# Properties predicted by machine learning for real and hypothetical materials (not calculations)

ML-r2SCAN+rVV10 run on amorphous Si70Co30 oxynitride with 31% N (remark: a learned potential made the glass) finished: formation energy per atom (E_form) = -2.1 eV atom⁻¹
ML-r2SCAN+rVV10 run on a-Al19Se40Te41 (remark: a learned potential made the glass) finished: formation energy per atom (E_form) = -0.3 eV atom⁻¹